Surrogate-model predictions

Formula & System & Theory & Binding energy (positive if they attract) (between neutral defects) [eV] \\
\hline
monoclinic HfO2 & P on Hf's site next to a vacancy of Hf & ML-predicted HSE06 & 3.45 \\